Estimates for ideal, clean interfaces

* orthorhombic CaSO<sub>4</sub>(010) on a SiC(100) [F-43m] substrate: ML-predicted r2SCAN+rVV10 work of interfacial separation 0.8 J/m²
* orthorhombic Mo<sub>2</sub>C(010) on an orthorhombic Sr<sub>2</sub>Ge(100) substrate: ML-predicted r2SCAN+rVV10 (remark: this method failed a lab check: work of separation) work of interfacial separation 1.87 J/m²
* trigonal Zr<sub>5</sub>Te<sub>6</sub>(11-20) on a cubic Ca(111) substrate: ML-predicted r2SCAN+rVV10 work of interfacial separation 1.48 J/m²
* tetragonal V<sub>5</sub>Si<sub>3</sub>(100) on a NaCl-type ThGe(100) substrate: ML-predicted r2SCAN+rVV10 work of interfacial separation 2.92 J/m²
* Ag(111) coating on Li-terminated LiAlO<sub>2</sub>(101) (γ-LiAlO2 type): ML-predicted r2SCAN+rVV10 (remark: this method failed a lab check: a work of adhesion's change between two substrates) work of separation (WoS) 0.52 J/m²
* Fm-3m Cu(100) on R-3m Ca2AsI(0001): ML-predicted r2SCAN+rVV10 (remark: this method failed a lab check: work of separation) work of interfacial separation 0.4 J/m²
* orthorhombic Ag<sub>3</sub>Sn(001) on a WC-type ZrTe(10-10) substrate: ML-predicted r2SCAN+rVV10 work of interfacial separation 0.66 J/m²
* orthorhombic NiGe(001) on a cubic LaMg(100) substrate: ML-predicted r2SCAN+rVV10 work of interfacial separation 2.9 J/m²
* monoclinic TaSb<sub>2</sub>(001) on a hexagonal TlInS<sub>2</sub>(0001) substrate: ML-predicted r2SCAN+rVV10 (remark: this method failed a lab check: work of separation) work of interfacial separation 0.8 J/m²
* rhombohedral Sr<sub>2</sub>NI(10-11) on an orthorhombic ZnSiN<sub>2</sub>(100) substrate: ML-predicted r2SCAN+rVV10 work of interfacial separation 0.94 J/m²
* Fm-3m Co(100) on P63/mmc Ti(10-10): ML-predicted r2SCAN+rVV10 work of interfacial separation 5.43 J/m²
* hexagonal AuSn(10-10) on a hexagonal TiSe(10-10) substrate: ML-predicted r2SCAN+rVV10 work of interfacial separation 0.81 J/m²
* tetragonal CuAl<sub>2</sub>(211) on a Heusler Co<sub>2</sub>MnSn(100) substrate: ML-predicted r2SCAN+rVV10 work of interfacial separation 4.04 J/m²
* I-43d Sc4C3(110) on I-42m Cu2ZnGeS4(110): ML-predicted r2SCAN+rVV10 work of interfacial separation 2.96 J/m²
* orthorhombic Zr<sub>3</sub>AlN(001) on a cubic BaMoO<sub>3</sub>(111) substrate: ML-predicted r2SCAN+rVV10 work of interfacial separation 2.55 J/m²
* hexagonal CaIn<sub>2</sub>P<sub>2</sub>(0001) on a fluorite CaF<sub>2</sub>(111) substrate: ML-predicted r2SCAN+rVV10 work of interfacial separation 0.39 J/m²
* tetragonal TiAl(101) on a hexagonal Zr<sub>3</sub>Al<sub>3</sub>C<sub>5</sub>(0001) substrate: ML-predicted r2SCAN+rVV10 work of interfacial separation 2.9 J/m²
* I4/mcm W5Si3(100) on R-3 NiTiO3(10-11): ML-predicted r2SCAN+rVV10 (remark: this method failed a lab check: work of separation) work of interfacial separation 2.05 J/m²
* cubic GeTe(100) on a tetragonal CdSnAs<sub>2</sub>(100) substrate: ML-predicted r2SCAN+rVV10 work of interfacial separation 0.51 J/m²
* cubic CoSi(111) on a rhombohedral AgScO<sub>2</sub>(0001) substrate: ML-predicted r2SCAN+rVV10 (remark: this method failed a lab check: work of separation) work of interfacial separation 2.63 J/m²
* monoclinic TaSb<sub>2</sub>(001) on a monoclinic MgGeO<sub>3</sub>(110) substrate: ML-predicted r2SCAN+rVV10 (remark: this method failed a lab check: work of separation) work of interfacial separation 1.29 J/m²
* monoclinic TaAs<sub>2</sub>(10-1) on a hexagonal Pd<sub>2</sub>Si(0001) substrate: ML-predicted r2SCAN+rVV10 work of interfacial separation 1.8 J/m²
* bcc K(111) on a bcc W(110) substrate: ML-predicted r2SCAN+rVV10 work of interfacial separation 1.18 J/m²
* rhombohedral Zr<sub>3</sub>O(10-11) on a fcc Cu(110) substrate: ML-predicted r2SCAN+rVV10 work of interfacial separation 3.39 J/m²
* cubic GeTe(110) on an orthorhombic Rh<sub>2</sub>S<sub>3</sub>(010) substrate: ML-predicted r2SCAN+rVV10 work of interfacial separation 1.05 J/m²
* hexagonal CdSe(0001)A on an orthorhombic BaBr<sub>2</sub>(001) substrate: ML-predicted r2SCAN+rVV10 work of interfacial separation 0.34 J/m²
* Fm-3m TaC(100) on Fm-3m RbI(100): ML-predicted r2SCAN+rVV10 (remark: this method failed a lab check: work of separation) work of interfacial separation 0.38 J/m²
* tetragonal PdHg(101) on a trirutile MgTa<sub>2</sub>O<sub>6</sub>(100) substrate: ML-predicted r2SCAN+rVV10 (remark: this method failed a lab check: work of separation) work of interfacial separation 0.62 J/m²
* tetragonal Mo<sub>5</sub>Si<sub>3</sub>(100) on a MoSi2-type TaNi<sub>2</sub>(001) substrate: ML-predicted r2SCAN+rVV10 work of interfacial separation 4.78 J/m²
* rhombohedral BaTiF<sub>6</sub>(01-12) on a tetragonal ZnP<sub>2</sub>(001) substrate: ML-predicted r2SCAN+rVV10 work of interfacial separation 0.46 J/m²
* trigonal NiTe<sub>2</sub>(0001) on a hexagonal AlN(10-10) substrate: ML-predicted r2SCAN+rVV10 (remark: this method failed a lab check: work of separation) work of interfacial separation 0.73 J/m²
* cubic BaS(100) on a trigonal MgO<sub>2</sub>H<sub>2</sub>(0001) substrate: ML-predicted r2SCAN+rVV10 work of interfacial separation 0.5 J/m²